Task: estimate the ML-r²SCAN+rVV10 result for CrCu3Si8P12 [P1] (absolute temperature 300 K).
Answer: isotope-pure lattice thermal conductivity (LTC) 8.5 W/(m·K)

Q: What does ML-r²SCAN+rVV10 give for LiInSeS [I212121]?
A: The mean κ_lat at 300 K with no phonon–isotope scattering (r2SCAN phonon BTE) is 6.6 W/(m·K).

Task: estimate the ML-r²SCAN+rVV10 result for MgAl4S7 [Pmn21] (at 300 K).
Answer: isotope-pure lattice thermal conductivity (LTC) 4.2 W/(m·K)

Q: What does ML-r2SCAN meta-GGA give for K2AcInP2S8 [P21/c] (at 300 K)?
A: The isotope-pure lattice thermal conductivity (LTC) is 0.52 W/(m·K).

Q: What does ML-r²SCAN+rVV10 give for KP2S6 [R3] (at 300 K)?
A: The isotope-pure lattice thermal conductivity (LTC) is 0.55 W/(m·K).

Q: What does ML-r2SCAN meta-GGA give for the magnesium ruthenium vanadium oxide MgRuVO6 [P3] (absolute temperature 300 K)?
A: The isotope-pure lattice thermal conductivity (LTC) is 7.2 W/(m·K).

Q: What does ML-r2SCAN meta-GGA give for Na2GdYSe4 [R-3m]?
A: The mean κ_lat at 300 K with no phonon–isotope scattering (r2SCAN phonon BTE) is 3.11 W/(m·K).

Q: What does ML-r²SCAN+rVV10 give for MgSiSb2 [I-42d] (temperature: 300)?
A: The mean κ_lat at 300 K with no phonon–isotope scattering (r2SCAN phonon BTE) is 11.7 W/(m·K).

Task: estimate the ML-r2SCAN meta-GGA result for Fr2Si2O3Se2 [P-43m] (temperature: 300).
Answer: mean κ_lat at 300 K with no phonon–isotope scattering (r2SCAN phonon BTE) 0.48 W/(m·K)

Task: estimate the ML-r2SCAN meta-GGA result for the sodium lithium titanium fluoride NaLi2TiF8 [P2/m] (absolute temperature 300 K).
Answer: isotope-pure lattice thermal conductivity (LTC) 1.40 W/(m·K)

Task: estimate the ML-r2SCAN meta-GGA result for CdHfSO6 [P312] (temperature: 300).
Answer: mean κ_lat at 300 K with no phonon–isotope scattering (r2SCAN phonon BTE) 3.8 W/(m·K)

Task: estimate the ML-r2SCAN meta-GGA result for Mg5Zn3O8 [I4/mmm] (at 300 K).
Answer: isotope-pure lattice thermal conductivity (LTC) 14.6 W/(m·K)